| crystal | theory | remark | work per unit area to separate the interface without relaxation [J/m2] |
|---|---|---|---|
| crystalline Cu₃TaN₄ on a-HfO₂ | ML-DFT-r2SCAN | a learned potential made the glass | 1.98 |